Values estimated by a neural network for real and hypothetical materials

Calculations on monoclinic Sn2Mg2As3N [No. 5] with ML-DFT-r2SCAN yield an effective mass of holes of 0.5 m0.